# Neural-network predictions for materials that may not exist

Cs2PaSnTe4 [P2/m] / ML-HSE06 / predicted bandgap energy 1.29 eV
Sr(111) on LiAlO2(100) (γ-LiAlO2 structure) / ML-r2SCAN+rVV10 (remark: this method failed a lab check) / work of interfacial separation per unit area 0.47 J m⁻²
V₂Ga₅ in contact with c-BN(001) / ML-r2SCAN with HSE06 band edges (remark: this method failed a lab check) / φBn 3.06 eV
cubic Co₂LaY₂ [P4₃32] / ML-PBEsol / shear modulus μ 15.5 GPa
glassy Hf–Zr (73 at.% Hf and 27 at.% Zr, 1.964 g/cc) / ML-r2SCAN+rVV10 (remark: a learned potential made the glass) / ΔEf 0.19 eV/atom
monoclinic O₇V₂Zr [C2/c], vanadium interstitial migration, ion charge: 2, path: the easiest / ML-r2SCAN on a learned potential's paths / barrier height for migration 1.42 eV
monoclinic Al₇Ca₄KO₂₁W₂ [Pc], N_{O} defect, in the growth environment that most promotes this defect / ML-r2SCAN with HSE06 band edges (remark: further charges may be stable) / energy of defect formation with the Fermi level at the gap centre 2.38 eV
face-centered cubic Zr, (111)-oriented surface / ML-RPBE / carbon adsorption energy calculated with the RPBE functional 0.54 eV
orthorhombic Ag₄Fe₉Si₄Ta₂Y₄ [Immm] / ML-rev-vdW-DF2 / predicted bandgap energy 0.00 eV
hexagonal Ag₃RhY₂ [P6₃/mmc] / ML-r2SCAN / Drude plasma frequency 3.50 eV
In-Zn-Sn-O glass (cation ratio In:Zn:Sn = 61:23:16) / ML-r2SCAN+rVV10 (remark: a learned potential made the glass) / Young's modulus (Y) 109 GPa
hexagonal Mn₃O₈Te [P6₃mc] / ML-r2SCAN+U / mh 4.0 m_e
MgMoO4 [C2/m], H on O's site / ML-HSE06 (remark: further charges may be stable) / ε(+/0) − Ev 3.49 eV
SrHfO₃/Ba₀.₅Sr₀.₅ZrO₃ interface, (001) orientation, at the in-plane lattice constant of BaSnO₃ / an ML model of a dielectric-dependent hybrid with spin–orbit coupling (remark: this method failed a lab check) / hole barrier from SrHfO₃ into Ba₀.₅Sr₀.₅ZrO₃ -0.02 eV
orthorhombic MgRh₂Y₂ [Immm] / ML-r2SCAN / Drude plasma frequency 4.05 eV
monoclinic CaHfN₄Y₂ [P2/m] / ML-HSE06 / predicted bandgap energy 1.01 eV